Neural-network predictions for real and hypothetical materials (not first-principles results).

ML-DFT-r2SCAN run on Mo3Sc/amorphous zirconia interface (remark: a learned potential made the glass) finished: unrelaxed work of adhesion = 3.9 J m⁻²
ML-DFT-r2SCAN run on crystalline Ti3Ir on amorphous ZrO2 with 4.5 O/nm² between them (remark: a learned potential made the glass) finished: unrelaxed work of adhesion = 4.6 J m⁻²
ML-DFT-r2SCAN run on largely disordered Rh3Y on amorphous HfO2 with 4.5 O/nm² between them (remark: a learned potential made the glass) finished: unrelaxed work of adhesion = 3.9 J m⁻²
ML-DFT-r2SCAN run on CrHf/amorphous zirconia interface (remark: a learned potential made the glass) finished: unrelaxed work of adhesion = 4.1 J m⁻²